# Output of a DFT surrogate for possibly hypothetical materials

With ML-r²SCAN, we obtain for potassium yttrium vanadium oxide (K3YV2O8) (P4mm) a shear modulus of elasticity of 27.8 GPa.